* tungsten in aluminum at 700 K: ML-r2SCAN grain-boundary segregation free energy ΔG_seg -0.4 eV
* In solute in hcp Co at 450 K: ML-r2SCAN grain-boundary segregation free energy ΔG_seg -0.6 eV
* indium in silver at 500 K: ML-r2SCAN grain-boundary segregation free energy ΔG_seg -0.1 eV
* oxygen in platinum at 850 K: ML-r2SCAN grain-boundary segregation free energy ΔG_seg -0.5 eV
* Cr in Ag at 900 K: ML-r2SCAN grain-boundary segregation free energy ΔG_seg 0.0 eV
* rhodium in copper at 900 K: ML-r2SCAN grain-boundary segregation free energy ΔG_seg -0.1 eV
* gallium in iridium at 500 K: ML-r2SCAN grain-boundary segregation free energy ΔG_seg -0.4 eV
* rhenium in titanium at 650 K: ML-r2SCAN grain-boundary segregation free energy ΔG_seg -0.4 eV
* gold in tantalum at 900 K: ML-r2SCAN grain-boundary segregation free energy ΔG_seg -0.5 eV
* tellurium in nickel at 500 K: ML-r2SCAN grain-boundary segregation free energy ΔG_seg -0.9 eV
* yttrium in silver at 550 K: ML-r2SCAN grain-boundary segregation free energy ΔG_seg -0.4 eV
* bismuth in ruthenium at 500 K: ML-r2SCAN grain-boundary segregation free energy ΔG_seg -1.1 eV
* phosphorus in nickel at 400 K: ML-r2SCAN grain-boundary segregation free energy ΔG_seg -1.1 eV
* strontium in rhodium at 550 K: ML-r2SCAN grain-boundary segregation free energy ΔG_seg -1.8 eV
* nitrogen in rhodium at 400 K: ML-r2SCAN grain-boundary segregation free energy ΔG_seg -1.0 eV
* Te in Co at 400 K: ML-r2SCAN grain-boundary segregation free energy ΔG_seg -0.9 eV
* Mn solute in hcp Co at 600 K: ML-r2SCAN grain-boundary segregation free energy ΔG_seg -0.2 eV
* fluorine in rhodium at 400 K: ML-r2SCAN grain-boundary segregation free energy ΔG_seg -1.4 eV
* palladium in titanium at 650 K: ML-r2SCAN grain-boundary segregation free energy ΔG_seg -0.3 eV
* Br solute in hcp Co at 600 K: ML-r2SCAN grain-boundary segregation free energy ΔG_seg -1.1 eV
* Zn in Al at 400 K: ML-r2SCAN grain-boundary segregation free energy ΔG_seg -0.2 eV
* niobium in nickel at 850 K: ML-r2SCAN grain-boundary segregation free energy ΔG_seg -0.6 eV
* boron in cobalt at 600 K: ML-r2SCAN grain-boundary segregation free energy ΔG_seg -1.5 eV
* ruthenium in cobalt at 550 K: ML-r2SCAN grain-boundary segregation free energy ΔG_seg -0.2 eV